These calculated values have been blurred a little, so none is exact.

For the GaP-on-Si(001) heterojunction, the valence band discontinuity ΔE_v (positive if higher in GaP) at the approximate r2SCAN level of theory is -0.4 eV.
For orthorhombic LaYO₃(110) on a monoclinic As₂Te₃(100) substrate, approximate r2SCAN+rVV10 gives the work of separation (WoS) as 0.3 J/m².
Note that the approximate r2SCAN highest solute-jump saddle-point energy E_sp for vacancy-assisted diffusion of substitutional Zn on Ni sites in Ni is about 0.96 eV.
Modelling cubic LuNiSb(110) on a perovskite YScO₃(100) substrate with approximate r2SCAN+rVV10, one finds that the work of separation (WoS) is 1.70 J/m².
Checked the approximate r2SCAN+rVV10 with HSE06 band edges valence band discontinuity ΔE_v (positive if higher in YF₃) for orthorhombic YF₃(101)/scheelite-type SrZnF₄(112) and got about -0.50 eV.
The predicted conduction band discontinuity ΔE_c (positive if higher in WSeS) for a bilayer with WSeS on top of WSeTe, using approximate r2SCAN+rVV10 with HSE06 band edges, is about -0.8 eV.
What does approximate r2SCAN give for the unrelaxed work of adhesion of crystalline Ir3Ni on amorphous Al2O3 (remark: a learned potential made the glass)? 1.58 J/m².
Next is a vacancy of O next to a vacancy of O in θ-Al2O3 (C2/m) (remark: v_O–v_O(+4) has rearranged away from the named sites; v_O–v_O(+4) may not be converged), where approximate r2SCAN puts the E(2+/4+) - E_VBM at about 2.6 eV.
Property: conduction band discontinuity ΔE_c (positive if higher in Al₀.₀₆₂₅Ga₀.₉₃₇₅N); system: the InGaN (In fraction 0.1875)–AlGaN (Al fraction 0.0625) heterointerface (substrate: ZnO(0001)); approximate HSE06 with spin–orbit coupling value: 0.52 eV.
[approximate r2SCAN] The upper limit of the migration energy for three-dimensional diffusion for H interstitial migration in rhombohedral LaAlO₃ (R3̄c, rhombohedral, singly negative) is 0.99 eV.
[approximate r2SCAN] The dopant–vacancy binding energy (positive for a bound pair) for Pt migration by the vacancy mechanism in Au (Fm-3m, fcc, on Au's site, paired with a vacancy of Au) is 0.0 eV.
